Cr in No. 229, dilute Fe solute by ML-r²SCAN → enthalpy of dissolution of the solute from its elemental form 0.59 eV
nickel tin oxide NiSnO$_3$ in No. 148, (0001) face, from the bulk band edges by ML-r²SCAN → ionization potential (IP) 5.93 eV